Estimates for ideal, clean interfaces

Q: What does estimated r²SCAN+rVV10 give for TiO2-ended cubic perovskite-type BaTiO3(001) covered by La(111) (remark: this method failed a lab check: a work of adhesion's change between two substrates)?
A: The work of separation W_sep is 2.88 J/m^2.

Q: What does estimated r²SCAN+rVV10 give for ThIr5(0001) on an AlGaN2(010) [wurtzite (10-10)] substrate (remark: this method failed a lab check: work of separation)?
A: The work of separation W_sep is 3.19 J/m^2.

Q: What does estimated r²SCAN+rVV10 give for Y2BiO2(001) on a Ni3S2(10-11) substrate?
A: The work of separation W_sep is 2.46 J/m^2.

Q: What does estimated r²SCAN+rVV10 give for CuCl(110) on a Li3N(10-10) substrate?
A: The work of separation W_sep is 0.46 J/m^2.

Q: What does estimated r²SCAN+rVV10 give for PtAl(111) on a K(110) substrate?
A: The work of separation W_sep is 1.46 J/m^2.

Task: estimate the estimated r²SCAN+rVV10 result for Ta(110) on Y2Si2O7(111) (thortveitite structure) (remark: this method failed a lab check: a work of adhesion's change between two substrates).
Answer: work of separation W_sep 1.44 J/m^2

Q: What does estimated r²SCAN+rVV10 give for RuO2(110) on a RuAl(100) substrate?
A: The work of separation W_sep is 3.3 J/m^2.

Q: What does estimated r²SCAN+rVV10 give for C2/m CuAl(001) on Pm-3m YMg(100)?
A: The work of separation W_sep is 3.11 J/m^2.

Task: estimate the estimated r²SCAN+rVV10 result for GaP(111)B on a RbLaO2(0001) substrate.
Answer: work of separation W_sep 0.63 J/m^2

Task: estimate the estimated r²SCAN+rVV10 result for Fd-3m La2Sn2O7(100) on F-43m AlP(100).
Answer: work of separation W_sep 4.07 J/m^2

Q: What does estimated r²SCAN+rVV10 give for PdHg(101) on a Ti5Te4(100) substrate?
A: The work of separation W_sep is 0.79 J/m^2.

Q: What does estimated r²SCAN+rVV10 give for tetragonal BaTiO3(110) on a CuInS2(101) substrate?
A: The work of separation W_sep is 0.77 J/m^2.